# Predictions of a model fitted to DFT

crystal & symmetry & case & method & remark & result \\
\hline
amorphous Ti74Co15Si11 oxide & - & - & ML-r2SCAN with HSE06's shift & a learned potential made the glass; this method failed a lab check & estimated optical band gap (Tauc) 4.01 eV \\
Mg2SnGeN4 & Pc & - & ML-r2SCANh & without LO-TO splitting & maximum zone-center phonon frequency (no LO-TO splitting) 750 cm-1 \\
In0.3125Ga0.6875As0.75Sb0.25/Al0.375Ga0.625As0.625Sb0.375 on GaP(110) & - & - & ML-HSE06 + spin-orbit coupling & this method failed a lab check & barrier height for electrons going from In0.3125Ga0.6875As0.75Sb0.25 to Al0.375Ga0.625As0.625Sb0.375 0.24 eV \\
Br3Cs & Pnma & (010)-oriented surface & an ML model of the study of adsorption in HSE06 (starting from r2SCAN+rVV10's structures) & - & HSE06 adsorption energy of CO -0.08 eV \\